Properties predicted by machine learning for possibly hypothetical materials (not calculations)

According to ML-DFT (r2SCAN), the neutral nitrogen vacancy in N2 Tm1 V1 [No. 166] (in the nitrogen-rich limit) has a defect formation enthalpy ΔHf of 3.0 eV.